ML-r2SCAN+rVV10 with HSE06 band edges gives antisite As on the Se sublattice in Al2AsNaSe2 (space group I4mm, no. 107) (at the chemical potential limit most favorable to the defect) (remark: further charges may be stable) a midgap formation energy of 0.56 eV.